Machine-learning estimates, not calculations

film of Mo(110) on PdTe2(0001) by estimated r2SCAN+rVV10 => work of separation 2.56 J/m²
film of Bi(01-12) on TiAl3(112) by estimated r2SCAN+rVV10 => work of separation 1.52 J/m²
film of Nb(110) on FeAl6(001) by estimated r2SCAN+rVV10 => work of separation 3.82 J/m²
film of Cu2SnTe3(121) on BaAg2(011) by estimated r2SCAN+rVV10 => work of separation 1.32 J/m²
Pm-3m TmIn3(100) on Pm-3m SrZrO3(100) by estimated r2SCAN+rVV10 (remark: this method failed a lab check: work of separation) => work of separation 1.27 J/m²
film of TiRe(100) on SiC(110) (F-43m) by estimated r2SCAN+rVV10 (remark: this method failed a lab check: work of separation) => work of separation 5.1 J/m²
Fm-3m Pt(100) on P3221 SiO2(01-11) by estimated r2SCAN+rVV10 (remark: this method failed a lab check: work of separation) => work of separation 1.38 J/m²
R-3m Pt3Te4(0001) on Pnma BaCu2S2(101) by estimated r2SCAN+rVV10 (remark: this method failed a lab check: work of separation) => work of separation 0.54 J/m²
Ni(001) coating on SnO2-terminated BaSnO3(001) (cubic perovskite structure) by estimated r2SCAN+rVV10 (remark: this method failed a lab check: a work of adhesion's change between two substrates) => work of separation 2.27 J/m²
film of LaBi(100) on SnO2(100) by estimated r2SCAN+rVV10 (remark: this method failed a lab check: work of separation) => work of separation 1.52 J/m²
film of CdTe(100) on YNiBi(100) by estimated r2SCAN+rVV10 => work of separation 1.51 J/m²
film of Au(110) on CoSi2(111) by estimated r2SCAN+rVV10 => work of separation 2.41 J/m²
film of NbB(010) on NiSb2(010) by estimated r2SCAN+rVV10 => work of separation 2.9 J/m²
film of Nb3Pt(110) on Sr3SiO(100) by estimated r2SCAN+rVV10 (remark: this method failed a lab check: work of separation) => work of separation 2.59 J/m²
film of HoTl(100) on Mg4Ta2O9(0001) by estimated r2SCAN+rVV10 (remark: this method failed a lab check: work of separation) => work of separation 1.72 J/m²
Pnma PtGe(011) on R-3 SbI3(10-11) by estimated r2SCAN+rVV10 (remark: this method failed a lab check: work of separation) => work of separation 0.51 J/m²
P-3m1 Sb2Te(0001) on R-3m CaUO4(01-12) by estimated r2SCAN+rVV10 (remark: this method failed a lab check: work of separation) => work of separation 0.37 J/m²
film of MgV2O6(001) on RbO(001) by estimated r2SCAN+rVV10 => work of separation 0.3 J/m²
film of 4H SiC(10-10) on PbS(100) by estimated r2SCAN+rVV10 => work of separation 1.79 J/m²
film of MnF2(101) on RbAgO(101) by estimated r2SCAN+rVV10 => work of separation 0.45 J/m²
film of BaAgSb(10-12) on Te3SeO8(001) by estimated r2SCAN+rVV10 => work of separation 0.62 J/m²
P-421m BaS3(001) on Pbca HfO2(001) by estimated r2SCAN+rVV10 => work of separation 0.74 J/m²
film of LaGa2(0001) on In(101) by estimated r2SCAN+rVV10 => work of separation 1.95 J/m²
Pb(001) coating on Li-terminated LiAlO2(101) (γ-LiAlO2 structure) by estimated r2SCAN+rVV10 (remark: this method failed a lab check: a work of adhesion's change between two substrates) => work of separation 0.35 J/m²
film of ZrB2(0001) on ZrRu(110) by estimated r2SCAN+rVV10 => work of separation 5.03 J/m²
film of BeO(10-10) on AlP(110) by estimated r2SCAN+rVV10 => work of separation 0.43 J/m²
P6/mmm ScB2(0001) on C2/m Nb6C5(021) by estimated r2SCAN+rVV10 => work of separation 4.25 J/m²
film of Cu(100) on BeSe(111)A by estimated r2SCAN+rVV10 (remark: this method failed a lab check: work of separation) => work of separation 1.28 J/m²
film of SeO2(100) on SrCO3(100) by estimated r2SCAN+rVV10 => work of separation 0.68 J/m²
film of TiIr3(100) on V8N(110) by estimated r2SCAN+rVV10 => work of separation 5.88 J/m²
Al(001) coating on WC-terminated W2C(110) (ζ-Fe2N structure) by estimated r2SCAN+rVV10 (remark: this method has passed no lab check, and failed one on pairs that react) => work of separation 3.35 J/m²
film of NbC(100) on Mo2GaC(0001) by estimated r2SCAN+rVV10 => work of separation 4.01 J/m²